ML-r²SCAN+U predicts that the (001) surface of AgMgNiF6 (space group C2/c) (from the bulk band edges) has an ionization potential of 7.51 eV.
ML-r²SCAN+rVV10 predicts that Pt(001) on Ti2N(111) (anti-rutile structure) (remark: this method failed a lab check) has an interface separation energy of 4.70 J m-2.
ML-HSE06 + SOC predicts that In0.125Al0.875As/Al0.75Ga0.25As on GaAs(001) (remark: this method failed a lab check) has a barrier height for holes going from In0.125Al0.875As to Al0.75Ga0.25As of -0.01 eV.
ML-r²SCAN with HSE06 band edges predicts that the PdGa/Ge(100) interface (remark: this method failed a lab check) has an Ec − EF at the interface of 0.63 eV.
ML-r²SCAN+rVV10 with HSE06 band edges predicts that a cubic ZnS(100)/Ta3N5(001) stack, fit 3 has a barrier height for holes going from ZnS to Ta3N5 of -0.11 eV.
ML-DFT (r2SCAN) predicts that amorphous Si58Al22La20 oxynitride with 38% N (remark: a learned potential made the glass) has a formation energy of -2.38 eV atom⁻¹.
ML-hybrid DFT (HSE06) predicts that Al2SnAs2 (space group Pmn21) has a predicted energy band gap of 0.30 eV.
ML-r²SCAN+rVV10 predicts that LiMgInSe3 (space group Cm) has a predicted energy band gap of 2.10 eV.
ML-r²SCAN+rVV10 gives glassy 57SiO2–43ZrO2 (mol%) (remark: a learned potential made the glass) a Young's modulus E of 81 GPa.
ML-r²SCAN with hybrid band edges predicts that a GaSb channel with an Al0.6Er0.4O1.5 dielectric (remark: a learned potential made the glass; this method failed a lab check; 4f levels left out) has an electron injection barrier of 2.39 eV.
ML-r²SCAN+U predicts that a neutral vacancy on the chromium sublattice in CrTaF6 (space group I4/mmm) (in the chromium-rich limit) has a formation energy of 0.48 eV.
ML-hybrid DFT (HSE06) gives a thulium substitutional on mercury in NiHgZn2S4 (space group I-42m) (remark: further charges may be stable; 4f levels left out) a transition level ε(+1/0) measured from the VBM of 1.70 eV.
ML-r²SCAN+rVV10 predicts that amorphous B86Mo14 oxide (remark: a learned potential made the glass) has a formation energy of -2.50 eV atom⁻¹.
ML-DFT (r2SCAN) predicts that Eu3VO6 (space group Cmc21) has a predicted energy band gap of 0.00 eV.
ML-r²SCAN with HSE06's shift gives amorphous Zr53Si25Hf22 oxide (remark: a learned potential made the glass; this method failed a lab check) a predicted E_Tauc of 5.36 eV.
ML-DD-RSH-CAM predicts that Si on Ga's site in Ga3AlO6 (space group R-3) (remark: further charges may be stable) has a transition level ε(+1/0) measured from the VBM of 6.75 eV.
ML-DFT (r2SCAN) predicts that crystalline W3Mg on amorphous Al2O3 (remark: a learned potential made the glass) has an unrelaxed W_sep of 2.76 J m-2.
ML-RPBE gives the (100) surface of CoPSe (space group P213) an OOH adsorption energy using the revised PBE functional of Hammer, Hansen and Nørskov of 3.50 eV.
ML-DFT (r2SCAN) gives BaInSn (space group P-6m2) a heat of formation of -0.65 eV atom⁻¹.
ML-r²SCAN+rVV10 predicts that amorphous Si96B4 oxide (remark: a learned potential made the glass) has a Young's modulus E of 64 GPa.
ML-DFT (r2SCAN) predicts that Yb3Zn5Ni10Rh11 (space group Cmm2) has a ρ(300 K) of 37.0 μΩ-cm.
ML-DFT (r2SCAN) gives MnPu2O6 (space group Pbcn) a heat of formation of -2.93 eV atom⁻¹.
ML-DFT (r2SCAN) predicts that a neutral vacancy on the tin sublattice in Rh3IrSn4 (space group I4/mmm) (in the tin-rich limit) has a formation energy of 1.10 eV.
ML-r²SCAN+rVV10 gives amorphous As26In17Ge52S5 (remark: a learned potential made the glass) a Young's modulus E of 60 GPa.
ML-r²SCAN+U gives MgCr2CuGeO6 (space group P-1) an effective mass of holes of 7.2 m₀.
ML-DFT (r2SCAN) predicts that Y3NbIn5PtAu (space group Pmm2) has a predicted energy band gap of 0.00 eV.
ML-r²SCAN+rVV10 with HSE06 band edges predicts that K on Ba's site in BaCa5Te6 (space group C2/m) (in the growth that favours it most) (remark: further charges may be stable) has a defect formation energy with EF halfway between the VBM and CBM of -0.47 eV.
ML-r²SCAN with HSE06 band edges gives the Mg2Er/c-BN(110) interface (remark: this method failed a lab check; 4f levels left out) an Ec − EF at the interface of 2.86 eV.
ML-DFT (r2SCAN) gives the W3Tc/HfSiO4 interface, with 4.5 interfacial O atoms per nm² (remark: a learned potential made the glass) an unrelaxed W_sep of 1.64 J m-2.
ML-DFT (r2SCAN) gives the dilute limit of Nb doping in Ru (space group P63/mmc) an impurity solution energy relative to its pure element of -0.55 eV.
ML-DFT (r2SCAN) gives Sc3Cr2Mn7 (space group C2) a B0 of 64 GPa.
ML-DFT (r2SCAN) gives AgAu2Ge2Si3P6 (space group I-42m) a me* of 0.28 m₀.